These calculated values have been blurred a little, so none is exact

| Compound | Symmetry | System | Functional | Remark | Charge-state transition level (0/+1) referenced to the VBM [eV] |
|---|---|---|---|---|---|
| 4H-silicon carbide | P6_3mc | Al_Si–F_i center | approximate DFT-HSE06 | at or just beyond a band edge in HSE06 | -0.24 |